Throughout this document, values are a machine-learned model's estimates of what the named functional would produce, not calculations or measurements. Some random noise has been added.

Applied to interstitial chlorine adjacent to a carbon-for-boron substitution in h-BN, estimated HSE06 gives the E_bind for neutral pair from neutral constituents (energy cost of separating the pair) as about 4.4 eV.
The estimated r2SCAN functional places the segregation energy (best interface site versus semiconductor bulk, negative values favour pile-up) for C substituting for Si at the SiGe (001) face beneath a layer of TiGe₂ (remark: an idealized interface) at -1.0 eV.
If you need the segregation energy per atom (most stable interface position minus a position inside the semiconductor) for the Na_i defect at an interface site in the MoSi₂/Ge (001) stack (remark: an idealized interface), estimated r2SCAN gives -1.8 eV.
The work of adhesion (energy per area to part the interface into relaxed surfaces, leaving the impurity where the energy is lower) for Re (0001) deposited over B at 7.9 atoms per nm² on YVO₄ (100) (remark: this method failed a lab check: a work of adhesion's change between two substrates), according to estimated r²SCAN+rVV10, is about 0.9 J m-2.
The predicted work of separation after relaxation for a film of Mg (0001) on B-terminated MgB₂ (0001) with 10.5 atoms/nm² of Ti at the interface (remark: this method has passed no lab check, and failed one on pairs that react), using estimated r²SCAN+rVV10, is 3.0 J m-2.
Q: What is the estimated HSE06 binding energy of the added interstitial for the O interstitial bound to the Mg4V cluster in Ge (remark: all defects neutral)? A: 5.17 eV.
Based on estimated r²SCAN+rVV10, the relaxed separation work (lower of the values for leaving the impurity on the film or on the substrate) for ZrN (110) coated with Ni (111), with 5.6e14 atoms/cm² of N at the boundary (remark: this method has passed no lab check, and failed one on pairs that react) is estimated at 3.37 J m-2.
Checked the estimated r2SCAN relaxed separation energy per unit area for the Mo (110)/tetragonal zirconia-type HfO₂ (101) interface with H at 3.0 atoms per nm² (remark: not checked against measurements) and got 1.3 J m-2.
The estimated HSE06 value of the binding energy (positive if they attract) (between neutral defects) for F on O's site next to Li on Cu's site in Cu2O (Pn-3m) is 1.3 eV.
Next is Ge incorporated on the Cd sublattice neighboring a Cd vacancy in CdTe, where estimated HSE06 puts the binding energy (positive if they attract) (between neutral defects) at 1.62 eV.
[estimated HSE06] The E$_{bind}$ (> 0 is attractive) for neutral pair from neutral constituents for interstitial Au next to interstitial Cu in zinc-blende GaP (F-43m) is 1.61 eV.
